Task: estimate the ML-r2SCAN+rVV10 with HSE06 band edges result for the baddeleyite-type HfO2 (001)–Zn (0001) interface.
Answer: electron injection barrier 1.33 eV

Q: What does ML-r2SCAN give for Hf2Ni3AlSi4 in P-4m2?
A: The unscreened plasma frequency is 3.53 eV.

Q: What does ML-r2SCAN+U+rVV10 give for KPbCu2Cl8 in R-3?
A: The ΔH_f is -1.05 eV/atom.

Q: What does ML-r2SCAN give for Zn3Sn in Pm-3n?
A: The compression modulus is 65 GPa.

Q: What does ML-r2SCAN give for Sc3InO6 in P-6?
A: The ΔH_f is -3.25 eV/atom.

Q: What does ML-r2SCAN+U give for Mn2TiO4 in C2/m?
A: The shear modulus μ is 50 GPa.

Q: What does ML-r2SCAN and HSE06 give for Tm2CuB4O10 in P2_1/c?
A: The electronic part of the relative permittivity (ε_el) is 3.44.

Q: What does ML-HSE06 give for MgScZrN3 in P3_112?
A: The estimated band gap is 1.58 eV.

Q: What does ML-r2SCAN+rVV10 with HSE06 band edges give for titanium substituting for niobium in Cu3NbSb4 in P-43m (in the growth that favours it most) (remark: further charges may be stable)?
A: The formation energy ΔE_f with the Fermi level at the center of the bandgap is -0.10 eV.

Q: What does ML-r2SCAN give for a (111) slab of RuGa6 in Cmcm?
A: The γ_surf is 0.89 J m⁻².

Task: estimate the ML-r2SCAN result for amorphous Mg–Si–O (24 at.% Mg, 17.4 at.% Si and 58.7 at.% O) (remark: a learned potential made the glass).
Answer: formation energy E_f -2.93 eV/atom

Q: What does ML-r2SCAN give for Hf2Ti2CN in P-6m2?
A: The ρ(300 K) is 37.9 μΩ-cm.

Q: What does ML-r2SCAN give for ZrO2 with a crystalline Hf3NbC4 metal gate (remark: a learned potential made the glass; this method failed a lab check)?
A: The EWF is 4.08 eV.

Task: estimate the ML-r2SCAN result for the (110) surface of Ta3W2Sb in P4/nmm.
Answer: work function φ 4.44 eV

Q: What does ML-r2SCAN+U give for TlNiO3 in Pnma (remark: without LO-TO splitting)?
A: The highest-frequency Γ mode without LO–TO splitting is 551 1/cm.

Q: What does ML-r2SCAN+U give for Mn3Cr3Te2O16 in P1?
A: The hole effective mass is 4.8 mₑ.